Machine-learning estimates, not calculations

[ML-estimated HSE06] diamond (C), Co_C-O_C complex (remark: shallow levels aren't counted): +1/0 thermodynamic level below the CBM = 3.47 eV